* Ba8La in I4/mmm, (101) surface: ML-RPBE RPBE adsorption energy of C 2.61 eV